Estimated by a model fitted to DFT

Calculations on Cmcm YSi(111) on Pnma Cr3C2(001) with ML-predicted r2SCAN+rVV10 yield a work of separation of 3.33 J/m². Calculations on I4/mmm In(001) on C2/m Hf2Te(001) with ML-predicted r2SCAN+rVV10 yield a work of separation of 1.05 J/m². Calculations on a film of Zr<sub>2</sub>Ni(101) on MoSe<sub>2</sub>(0001) with ML-predicted r2SCAN+rVV10 (remark: this method failed a lab check: work of separation) yield a work of separation of 1.35 J/m². With ML-predicted r2SCAN+rVV10, we obtain for a film of CaCrO<sub>4</sub>(110) on Be<sub>2</sub>C(111) a work of separation of 1.17 J/m². With ML-predicted r2SCAN+rVV10, we obtain for a film of CoSi(111) on Co<sub>2</sub>MnAl(111) a work of separation of 4.56 J/m². Calculations on a film of V<sub>3</sub>Si(110) on RbHgF<sub>3</sub>(110) with ML-predicted r2SCAN+rVV10 (remark: this method failed a lab check: work of separation) yield a work of separation of 3.87 J/m². Calculations on a film of Tl(0001) on LaSn<sub>3</sub>(111) with ML-predicted r2SCAN+rVV10 yield a work of separation of 1.02 J/m². Calculations on a film of CaZn<sub>2</sub>P<sub>2</sub>(10-11) on Cu<sub>2</sub>SiS<sub>3</sub>(010) with ML-predicted r2SCAN+rVV10 yield a work of separation of 0.58 J/m². With ML-predicted r2SCAN+rVV10, we obtain for Pnma SrHfO3(001) on Pnma SrZrO3(001) a work of separation of 3.35 J/m². Calculations on Au(111) on top of Y<sub>2</sub>SiO<sub>5</sub>(001) (X2 oxyorthosilicate type) with ML-predicted r2SCAN+rVV10 (remark: this method failed a lab check: a work of adhesion's change between two substrates) yield a work of separation of 0.78 J/m². Calculations on a film of PdHg(110) on Cu<sub>3</sub>Sn(001) with ML-predicted r2SCAN+rVV10 yield a work of separation of 1.85 J/m². With ML-predicted r2SCAN+rVV10, we obtain for a film of IrO<sub>2</sub>(100) on Th<sub>3</sub>P<sub>4</sub>(110) (remark: this method failed a lab check: work of separation) a work of separation of 3.8 J/m². With ML-predicted r2SCAN+rVV10, we obtain for a film of NbAs(001) on CuSe<sub>2</sub>(101) a work of separation of 3.69 J/m². Calculations on a film of Zr<sub>5</sub>Al<sub>3</sub>C(0001) on Pd(110) with ML-predicted r2SCAN+rVV10 yield a work of separation of 4.9 J/m². With ML-predicted r2SCAN+rVV10, we obtain for a film of Hf<sub>3</sub>Al<sub>3</sub>C<sub>5</sub>(0001) on CdSnAs<sub>2</sub>(110) (remark: this method failed a lab check: work of separation) a work of separation of 1.92 J/m². Calculations on a film of YSe(100) on AgScO<sub>2</sub>(01-12) with ML-predicted r2SCAN+rVV10 (remark: this method failed a lab check: work of separation) yield a work of separation of 1.36 J/m². With ML-predicted r2SCAN+rVV10, we obtain for a film of ScRh<sub>3</sub>(110) on MgWO<sub>4</sub>(010) (remark: this method failed a lab check: work of separation) a work of separation of 1.18 J/m². With ML-predicted r2SCAN+rVV10, we obtain for a film of Co<sub>2</sub>B(101) on HfH<sub>2</sub>(101) a work of separation of 3.45 J/m². Calculations on a film of MoSi<sub>2</sub>(001) on PdTe(10-10) with ML-predicted r2SCAN+rVV10 yield a work of separation of 1.71 J/m². With ML-predicted r2SCAN+rVV10, we obtain for a film of ZrRh<sub>3</sub>(111) on Ge(100) (remark: this method failed a lab check: work of separation) a work of separation of 3.01 J/m². Calculations on Pm-3n Cr3Si(100) on Pm-3m TbZn(100) with ML-predicted r2SCAN+rVV10 yield a work of separation of 3.57 J/m². Calculations on a film of GaSb(100) on ZnIn<sub>2</sub>Te<sub>4</sub>(001) with ML-predicted r2SCAN+rVV10 yield a work of separation of 0.83 J/m². With ML-predicted r2SCAN+rVV10, we obtain for a film of Hf<sub>3</sub>Al<sub>3</sub>C<sub>5</sub>(0001) on Sr<sub>3</sub>V<sub>2</sub>O<sub>8</sub>(0001) (remark: this method failed a lab check: work of separation) a work of separation of 1.76 J/m². With ML-predicted r2SCAN+rVV10, we obtain for a film of Au(110) on Na<sub>2</sub>Se(110) (remark: this method failed a lab check: work of separation) a work of separation of 0.96 J/m². With ML-predicted r2SCAN+rVV10, we obtain for P4/mmm NbIr(110) on R-3m Ba3As2O8(01-12) (remark: this method failed a lab check: work of separation) a work of separation of 1.28 J/m². With ML-predicted r2SCAN+rVV10, we obtain for a film of Mo<sub>2</sub>GaC(0001) on LaB<sub>6</sub>(111) a work of separation of 4.22 J/m². With ML-predicted r2SCAN+rVV10, we obtain for a film of hexagonal Co(10-11) on Na<sub>3</sub>Sb(0001) (remark: this method failed a lab check: work of separation) a work of separation of 1.08 J/m². Calculations on a film of NiB(010) on cubic CdSe(110) with ML-predicted r2SCAN+rVV10 (remark: this method failed a lab check: work of separation) yield a work of separation of 0.95 J/m². With ML-predicted r2SCAN+rVV10, we obtain for a film of Si<sub>3</sub>Ge(210) [diamond structure (310)] on Ba<sub>3</sub>TiS<sub>5</sub>(001) a work of separation of 1.12 J/m². Calculations on a film of Mo<sub>2</sub>GaC(10-10) on δ-NbN(100) with ML-predicted r2SCAN+rVV10 yield a work of separation of 1.98 J/m². With ML-predicted r2SCAN+rVV10, we obtain for Pm-3m HoRh(110) on P63/mmc WS2(0001) (remark: this method failed a lab check: work of separation) a work of separation of 1.21 J/m². With ML-predicted r2SCAN+rVV10, we obtain for a film of Ta<sub>6</sub>S(100) on ScNbO<sub>4</sub>(110) (remark: this method failed a lab check: work of separation) a work of separation of 2.06 J/m².